These calculated values have been blurred a little, so none is exact

formula; system; theory; remark; result
bulk 2H-WS2; interstitial H atom as a nearest neighbour of the W monovacancy; approximate HSE06; -; (0/-1) level measured from the valence band maximum 0.87 eV
hexagonal GaN; Ca-on-Ga substitution and the B-on-Ga substitution on neighbouring sites; approximate HSE06; -; location of ε(0/-1) above the valence band edge 1.23 eV
monoclinic HfO2; Mg_Hf-S_O pair; approximate HSE06; "Mg_Hf–S_O(+6) may not be converged; Mg_Hf–S_O(+4) may not be converged"; transition level for +6/+4 relative to the VBM 0.68 eV
wurtzite AlN; Be on Al's site next to Sc on Al's site; approximate HSE06; -; ε(0/-1) referenced to the valence band edge 1.25 eV